Values estimated by a neural network for known or invented materials (not calculations).

At the ML-r2SCAN level, Rh₄PtGa₁₃Al₂ (space group P4₂/mmc, no. 131) shows a formation energy with spin-orbit coupling of -0.43 eV/atom.

According to ML-r2SCAN, La3Pt4P2 (space group C2/m) has a formation energy with spin-orbit coupling of -1.37 eV/atom.

At the ML-r2SCAN level, Cd₇Li₅ (space group C2/m, no. 12) shows a formation energy with spin-orbit coupling of -0.23 eV/atom.

According to ML-r2SCAN, Pd₂BiBa (space group R-3m, no. 166) has a formation energy with spin-orbit coupling of -0.62 eV/atom.

According to ML-r2SCAN, Au₂PtPdCa₈ (space group P2/m, no. 10) has a formation energy with spin-orbit coupling of -0.61 eV/atom.

According to ML-r2SCAN, Ca₈SbP₃Rh₅ (space group P6₃/mmc, no. 194) has a formation energy with spin-orbit coupling of -0.93 eV/atom.

At the ML-r2SCAN level, Ca3Mg6InNi2Au (space group P3m1) shows a formation energy with spin-orbit coupling of -0.24 eV/atom.

At the ML-r2SCAN level, Ag₄SeO₅ (space group I4/m, no. 87) shows a formation energy with spin-orbit coupling of -0.35 eV/atom.